Neural-network predictions for known or invented materials (not first-principles results):

According to ML-r2SCAN meta-GGA, the calcium aluminum silicide CaAl₂Si₂ in No. 164 has a permittivity at 633 nm (ε1) of 21.1.
At the ML-r2SCAN meta-GGA level, K2V5Ir3O17 in Cm (at 300 K) shows a median speed (heat carriers) of 2.41 km/s.
According to ML-r2SCAN+rVV10, the barium magnesium aluminum arsenide Ba₂MgAl₂As₄ in No. 12 (evaluated at temperature T = 300 K) has a median lifetime (heat carriers) of 6.8 ps.
According to ML-r2SCAN meta-GGA, intermetallic MgPd₅Zn₄ in No. 123 has a resistivity times mean free path along worst axis of 14.8 ×10⁻¹⁶ Ω m².